Estimated by a model fitted to DFT

diamond cubic Si (Fd-3m), Se on Si's site next to interstitial Fe / ML-HSE06 / E_bind for Se_Si (q = +1) + Fe_i (q = 0) → (Se_Si-Fe_i) (q = +1) (> 0 is attractive): 0.43 eV
cubic CaF2 (calcium fluoride) (Fm-3m, no. 225), migration of the Hf interstitial, fluorite-type, q=+2 / surrogate r2SCAN / migration barrier: 2.19 eV
wurtzite gallium nitride, As-Si pair (AsGa–SiGa) / ML-estimated HSE06 / E_bind for As_Ga (q = 0) + Si_Ga (q = +1) → (As_Ga-Si_Ga) (q = +1) (> 0 is attractive): 0.24 eV
rhombohedral Al2O3 (alumina) (R-3c, no. 167), Se–vacancy pair moving on the O sublattice, corundum, q=+2 / ML-predicted HSE06 / migration barrier: 2.72 eV
monoclinic HfZrO4 (HZO) (Pc, no. 7), Al-W pair (AlZr–WHf), compositionally ordered alloy / ML-predicted HSE06 (remark: shallow levels aren't counted) / ε(-/0) − Ev: 3.74 eV
wurtzite aluminum nitride (P6_3mc, no. 186), Sr-Y pair (SrAl–YAl) / surrogate HSE06 (remark: shallow levels aren't counted) / ε(0/+) − Ev: 0.78 eV
2H-WS2 (P63/mmc), Sn on W's site next to Te on S's site / ML-predicted HSE06 / E_bind for Sn_W (q = -2) + Te_S (q = 0) → (Sn_W-Te_S) (q = -2) (> 0 is attractive): -0.07 eV
alpha-quartz silica (P3_221, no. 154), Al-Sc pair (AlSi–ScSi) / ML-HSE06 / E_bind for p-type limit, EF = Ev (> 0 is attractive): 0.77 eV
TiO2 (I41/amd), Cr migration by the interstitial mechanism, anatase, charge +2 / estimated r2SCAN / migration barrier: 1.02 eV
alpha-quartz germanium dioxide, Mg-S pair (MgGe–SO) / ML-HSE06 / E_bind for neutral defects (> 0 is attractive): 2.74 eV
monoclinic zirconia, Ga-O pair (Ga_Zr–O_i) / estimated HSE06 / E_bind for Ga_Zr (q = 0) + O_i (q = +2) → (Ga_Zr-O_i) (q = +2) (> 0 is attractive): 1.11 eV
cubic ZnSe (zinc selenide) (F-43m, no. 216), migration of the Sn interstitial, zinc-blende, q=+2 / ML-HSE06 / migration barrier: 1.04 eV
hexagonal lanthanum oxide (P-3m1, no. 164), S-Y pair (SO–YLa) / ML-estimated HSE06 (remark: shallow levels aren't counted) / ε(2+/4+) − Ev: 1.52 eV
β-gallium oxide (C2/m, no. 12), As-vacancy pair (AsO–VO) / ML-predicted HSE06 / E_bind for n-type limit, EF = Ec (> 0 is attractive): 0.65 eV
h-boron nitride, vacancy-K pair (V_N–K_i) / ML-estimated HSE06 (remark: shallow levels aren't counted) / ε(-/0) − Ev: 5.42 eV
cubic CdTe (cadmium telluride) (F-43m, no. 216), migration of the Zr interstitial, zinc-blende, q=+4 / surrogate r2SCAN / migration barrier: 1.41 eV
zinc-blende indium phosphide (F-43m, no. 216), Mg-W pair (MgIn–WIn) / ML-predicted HSE06 / E_bind for Mg_In (q = -1) + W_In (q = +1) → (Mg_In-W_In) (q = 0) (> 0 is attractive): 0.31 eV
sinoite (disilicon dinitride oxide), As-Li pair (As_N–Li_i) / ML-HSE06 (remark: shallow levels aren't counted) / Ec − ε(-/+): 1.87 eV
3C-gallium phosphide, Ta-vacancy pair (TaGa–VGa) / estimated HSE06 / E_bind for Ta_Ga (q = +2) + V_Ga (q = -2) → (Ta_Ga-V_Ga) (q = 0) (> 0 is attractive): 1.68 eV
wurtzite beryllium oxide (P6_3mc, no. 186), Hf-Cu pair (Hf_Be–Cu_i) / estimated HSE06 / E_bind for Hf_Be (q = 0) + Cu_i (q = -1) → (Hf_Be-Cu_i) (q = -1) (> 0 is attractive): 2.26 eV
zincite (zinc oxide), Li-Mn pair (Li_Zn–Mn_i) / estimated HSE06 / E_bind for Li_Zn (q = -1) + Mn_i (q = +2) → (Li_Zn-Mn_i) (q = +1) (> 0 is attractive): 1.78 eV
4H-silicon carbide, Cl-Fe pair (Cl_i–Fe_i) / ML-HSE06 / E_bind for n-type limit, EF = Ec (> 0 is attractive): 0.65 eV
antiferrodistortive strontium titanate, Cd-Sr pair (CdTi–SrO) / ML-HSE06 (remark: shallow levels aren't counted) / ε(4+/6+) − Ev: 0.59 eV
zinc-blende SiGe (F-43m), P on Si's site next to interstitial N, an ordered alloy / ML-HSE06 / E_bind for P_Si (q = +1) + N_i (q = 0) → (P_Si-N_i) (q = +1) (> 0 is attractive): 0.26 eV
monoclinic HfO2 (P21/c), C on Hf's site next to Na on Hf's site / ML-HSE06 (remark: shallow levels aren't counted) / ε(+/2+) − Ev: 0.47 eV
MgO (Fm-3m), Ti on Mg's site next to interstitial Ni / ML-HSE06 / E_bind for EF = Ev + Eg/2 (> 0 is attractive): -0.15 eV
C (Fd-3m), Al on C's site next to interstitial Mn / surrogate HSE06 / E_bind for Al_C (q = -1) + Mn_i (q = +1) → (Al_C-Mn_i) (q = 0) (> 0 is attractive): 2 eV
monoclinic InGaZnO4 (IGZO) (P2/m, no. 10), Hf-K pair (HfIn–KGa), compositionally ordered alloy / ML-predicted HSE06 (remark: shallow levels aren't counted) / Ec − ε(0/+): 2.14 eV
YOF (R-3m), Br migration by the interstitial mechanism, rhombohedral, charge +1 / ML-estimated r2SCAN / migration barrier: 1.13 eV
bixbyite indium oxide, Ca-Te pair (CaIn–TeO) / ML-estimated HSE06 / E_bind for neutral defects (> 0 is attractive): 1.36 eV
zinc-blende gallium arsenide (F-43m, no. 216), F-In pair (FAs–InGa) / ML-HSE06 / E_bind for EF = Ev + Eg/2 (> 0 is attractive): 0.46 eV
rutile SnO2 (P42/mnm), Mg on Sn's site next to interstitial Na / estimated HSE06 / E_bind for n-type limit, EF = Ec (> 0 is attractive): 1.34 eV